formula, symmetry, case, method, heat of solution from its element [eV]
magnesium metal, "Im-3m, no. 229", dilute Hf dopant, ML-r2SCAN, 0.9
Ca, Im-3m, dilute Hf solute, ML-r2SCAN, 1.3